## Ba2Bi2O2Se3 in C2/m, no. 12, neutral selenium vacancy defect (VSe), selenium chemical potential at its upper limit
ML-r²SCAN results
formation energy E_f: 2.47 eV

## Y2ZnCd2 in I4/mmm, no. 139, neutral cadmium vacancy defect (VCd), cadmium chemical potential at its upper limit
ML-r²SCAN results
formation energy E_f: 1.28 eV

## Y2Hf2Ti2AlGa in Cm, neutral Al vacancy, Al-rich
ML-r²SCAN results
formation energy E_f: 2.99 eV

## BaBe3Al2C5 in P-1, no. 2, neutral carbon vacancy defect (VC), carbon chemical potential at its upper limit
ML-r²SCAN results
formation energy E_f: 2.00 eV

## MgCdZn2Te4 in I-42m, no. 121, neutral tellurium vacancy defect (VTe), tellurium chemical potential at its upper limit
ML-r²SCAN+rVV10 results
formation energy E_f: 3.16 eV

## Ru2RhPt in P4mm, no. 99, neutral platinum vacancy defect (VPt), platinum chemical potential at its upper limit
ML-r²SCAN results
formation energy E_f: 2.07 eV

## ScMg3Pd4 in Im-3m, no. 229, neutral scandium vacancy defect (VSc), scandium chemical potential at its upper limit
ML-r²SCAN results
formation energy E_f: 2.68 eV

## Pt5ZnSe in P4/mmm, no. 123, neutral zinc vacancy defect (VZn), zinc chemical potential at its upper limit
ML-r²SCAN results
formation energy E_f: 2.28 eV

## PmTm2Pt in Cmcm, no. 63, neutral platinum vacancy defect (VPt), platinum chemical potential at its upper limit
ML-r²SCAN results
formation energy E_f: 3.61 eV

## NbTe2 in C2/m, no. 12, neutral niobium vacancy defect (VNb), niobium chemical potential at its upper limit
ML-r²SCAN+rVV10 results
formation energy E_f: 2.96 eV

## Li4Cu3Ni3Te2O16 in Cm, no. 8, neutral oxygen vacancy defect (VO), oxygen chemical potential at its upper limit
ML-r²SCAN results
formation energy E_f: 1.27 eV

## BaYTmO4 in I-42m, no. 121, neutral oxygen vacancy defect (VO), oxygen chemical potential at its upper limit
ML-r²SCAN results
formation energy E_f: 6.84 eV

## Sc2Zn3 in Fdd2, no. 43, neutral scandium vacancy defect (VSc), scandium chemical potential at its upper limit
ML-r²SCAN results
formation energy E_f: 2.46 eV

## AgAl5S8 in P-4, no. 81, neutral aluminum vacancy defect (VAl), aluminum chemical potential at its upper limit
ML-r²SCAN+rVV10 results
formation energy E_f: 4.88 eV

## Mo3P2 in C2/m, no. 12, neutral phosphorus vacancy defect (VP), phosphorus chemical potential at its upper limit
ML-r²SCAN results
formation energy E_f: 2.91 eV

## TiIrO4 in P2_1/c, no. 14, neutral oxygen vacancy defect (VO), oxygen chemical potential at its upper limit
ML-r²SCAN results
formation energy E_f: 3.51 eV

## C4H14Cl2N2O6Zn in C2/c, neutral Cl vacancy, Cl-rich
ML-r²SCAN results
formation energy E_f: 3.61 eV

## LiPdO2 in R-3m, neutral Li vacancy, Li-rich
ML-r²SCAN results
formation energy E_f: 3.65 eV

## Sc4PdAg2Al in R-3m, no. 166, neutral scandium vacancy defect (VSc), scandium chemical potential at its upper limit
ML-r²SCAN results
formation energy E_f: 1.83 eV

## Bi25FeO39 in P1, no. 1, neutral iron vacancy defect (VFe), iron chemical potential at its upper limit
ML-r²SCAN results
formation energy E_f: 6.19 eV

## CaLaGa3 in Cmcm, no. 63, neutral lanthanum vacancy defect (VLa), lanthanum chemical potential at its upper limit
ML-r²SCAN results
formation energy E_f: 4.10 eV

## Ca8SnN2 in Immm, neutral Ca vacancy, Ca-rich
ML-r²SCAN results
formation energy E_f: 0.86 eV

## V3PdC in C2/m, no. 12, neutral vanadium vacancy defect (Va_V), vanadium chemical potential at its upper limit
ML-r²SCAN results
formation energy E_f: 2.70 eV

## Y2ScFe7Co4Si5 in Immm, no. 71, neutral silicon vacancy defect (VSi), silicon chemical potential at its upper limit
ML-r²SCAN results
formation energy E_f: 3.10 eV